Machine-learning estimates, not calculations

Formula & Method & Remark & Work of separation [J/m²] \\
\hline
BeO(10$\bar{1}$0)–Mo(110) interface & surrogate r2SCAN+rVV10 & this method failed a lab check: a work of adhesion's change between two substrates & 1.1 \\
P6$_3$/mmc Ru(10$\bar{1}$1)/Cmc2$_1$ MoP$_2$(021) interface & surrogate r2SCAN+rVV10 & - & 4.1 \\
Pm-3m NbO(100) on Fm-3m LaS(100) & surrogate r2SCAN+rVV10 & - & 2.2 \\
P6$_2$22 NbSi$_2$(10$\bar{1}$0)/I4/mmm CaO$_2$(001) interface & surrogate r2SCAN+rVV10 & this method failed a lab check: work of separation & 5.5 \\
I4$_1$/amd TiO$_2$(112)/P4/nmm SnO(001) interface & surrogate r2SCAN+rVV10 & - & 0.5 \\
Pm$\bar{3}$m ScPt(110)/Pm$\bar{3}$m SrTiO$_3$(110) interface & surrogate r2SCAN+rVV10 & this method failed a lab check: work of separation & 1.8 \\
corundum-type Ga$_2$O$_3$(0001)–AgMg(110) interface & surrogate r2SCAN+rVV10 & this method failed a lab check: a work of adhesion's change between two substrates & 2.2 \\
P212121 BaSiO3(001) on P63mc BeO(0001)B & surrogate r2SCAN+rVV10 & - & 2.2 \\
Pm$\bar{3}$m CoGa(111)/P6$_3$/mmc LaSeF(0001) interface & surrogate r2SCAN+rVV10 & this method failed a lab check: work of separation & 1.2 \\
I4/m Ti$_5$Se$_4$(110)/P6$_3$/mmc Er(10$\bar{1}$0) interface & surrogate r2SCAN+rVV10 & - & 1.9 \\
P6$_3$/mmc Ti(10$\bar{1}$1)/C2/m NbSb$_2$(20$\bar{1}$) interface & surrogate r2SCAN+rVV10 & - & 3.1 \\
R-3m Bi2Te2S(0001) on P63/mmc Sc2O2S(0001) & surrogate r2SCAN+rVV10 & - & 0.2 \\
R$\bar{3}$c Ti$_2$O$_3$(01$\bar{1}$2)/F$\bar{4}$3m ZnSe(110) interface & surrogate r2SCAN+rVV10 & this method failed a lab check: work of separation & 0.6 \\
P63/mmc WSe2(0001) on R-3m KErS2(10-14) & surrogate r2SCAN+rVV10 & - & 0.3 \\
Fm$\bar{3}$m TiC(100)/Cmc2$_1$ Bi$_2$GeO$_5$(100) interface & surrogate r2SCAN+rVV10 & this method failed a lab check: work of separation & 1.3 \\
P6$_3$/mmc MoS$_2$(0001)/R$\bar{3}$m B$_6$As(0001) interface & surrogate r2SCAN+rVV10 & - & 1.3 \\